(101) Ag2HgGeSe2S2 surface [C2] / ML-r²SCAN+rVV10 / surface energy: 0.42 J/m²
La6Y4I9N2 [P-1] / ML-PBEsol / resistivity at 300 K: 191 μΩ cm
PbCr(SeO3)2 [P21/c] / ML-HSE06 / electronic permittivity: 4.05
Pt2ZrGe [Cmcm] / ML-r²SCAN, quasi-harmonic to first order / mean linear thermal expansion at 300 K by r2SCAN: 9.7 10⁻⁶/K
(100) La2RhTe surface [P21/m] / ML-r²SCAN+rVV10 / work function: 3.50 eV
GdYCo6S8N24 [Im-3] / ML-r²SCAN+U / shear modulus: 97 GPa
(021) V2Ir2H3 surface [Pbam] / ML-r²SCAN / work function: 4.56 eV
KAgCdS2 [P21/m] / ML-r²SCAN+rVV10 / mean electron effective mass: 0.28 electron masses